Machine-learning estimates:

Compound	Theory	Remark	Conduction band discontinuity ΔEc (positive if higher in β-Al1.25In0.5Ga0.25O3) [eV]
β-In0.25Ga1.75O3–β-Al1.25In0.5Ga0.25O3 heterointerface (substrate: β-Al1.5Ga0.5O3(−201))	an ML model of a dielectric-dependent hybrid + SOC	this method failed a lab check	0.6